Machine-learning estimates, not calculations

{"compound": "Si2N2O", "space_group": "Cmc2_1", "system": "Y_Si-C_N pair", "method": "surrogate HSE06", "complex binding energy (energy cost of separating the pair) for C_N^- + Y_Si^- ⇌ (C_N–Y_Si)^2- [eV]": -1.28}
{"compound": "monoclinic HfO2", "system": "Li_i-Hf_i pair", "method": "surrogate HSE06", "complex binding energy (energy cost of separating the pair) for Hf_i^0 + Li_i^+ ⇌ (Hf_i–Li_i)^+ [eV]": 0.42}
{"compound": "HfZrO4", "space_group": "Pc", "system": "S_O-Mn_Hf pair, an ordered alloy", "method": "ML-predicted HSE06", "complex binding energy (energy cost of separating the pair) for Mn_Hf^2- + S_O^0 ⇌ (Mn_Hf–S_O)^2- [eV]": 0.78}
{"compound": "monoclinic ZrO2", "system": "O_i-P_O pair", "method": "ML-estimated HSE06", "complex binding energy (energy cost of separating the pair) for P_O^5+ + O_i^0 ⇌ (P_O–O_i)^5+ [eV]": 3.7}
{"compound": "A-La2O3", "system": "Cu_i-Zr_La pair", "method": "ML-estimated HSE06", "complex binding energy (energy cost of separating the pair) for EF = Ev + Eg/2 [eV]": 0.39}
{"compound": "zinc-blende GaSb", "space_group": "F-43m", "system": "As on Ga's site next to Sc on Ga's site", "method": "ML-estimated HSE06", "complex binding energy (energy cost of separating the pair) for As_Ga^0 + Sc_Ga^0 ⇌ (As_Ga–Sc_Ga)^0 [eV]": 0.14}
{"compound": "4H-SiC", "space_group": "P6_3mc", "system": "O_C-Ga_C pair", "method": "ML-HSE06", "complex binding energy (energy cost of separating the pair) for Ga_C^- + O_C^2+ ⇌ (Ga_C–O_C)^+ [eV]": 1.47}
{"compound": "zinc blende SiGe", "space_group": "F-43m", "system": "Na_i-As_Ge pair, an ordered alloy", "method": "estimated HSE06", "complex binding energy (energy cost of separating the pair) for neutral defects [eV]": 0.2}
{"compound": "wurtzite GaN", "space_group": "P6_3mc", "system": "Y_Ga-Si_Ga pair", "method": "ML-predicted HSE06", "complex binding energy (energy cost of separating the pair) for EF = Ev + Eg/2 [eV]": 0.14}
{"compound": "zinc blende CdTe", "system": "Zn_Cd-Re_Cd pair", "method": "ML-estimated HSE06", "complex binding energy (energy cost of separating the pair) for n-type limit, EF = Ec [eV]": 0.02}
{"compound": "beta-Ga2O3", "space_group": "C2/m", "system": "O_i-Li_Ga pair", "method": "estimated HSE06", "complex binding energy (energy cost of separating the pair) for Li_Ga^0 + O_i^+ ⇌ (Li_Ga–O_i)^+ [eV]": 1.89}
{"compound": "ZB GaAs", "system": "Va_As-Hf_Ga pair", "method": "ML-HSE06", "complex binding energy (energy cost of separating the pair) for p-type limit, EF = Ev [eV]": 0.01}
{"compound": "cuprite Cu2O", "system": "C_i-Cl_O pair", "method": "surrogate HSE06", "complex binding energy (energy cost of separating the pair) for neutral defects [eV]": 0.82}
{"compound": "c-In2O3", "system": "Te_O-Sn_In pair", "method": "surrogate HSE06", "complex binding energy (energy cost of separating the pair) for n-type limit, EF = Ec [eV]": 0.07}
{"compound": "h-BN", "space_group": "P63/mmc", "system": "Nb on B's site next to W on B's site", "method": "ML-predicted HSE06", "complex binding energy (energy cost of separating the pair) for neutral defects [eV]": 1.41}
{"compound": "zinc blende InP", "system": "Mn_i-W_In pair", "method": "estimated HSE06", "complex binding energy (energy cost of separating the pair) for n-type limit, EF = Ec [eV]": 0.88}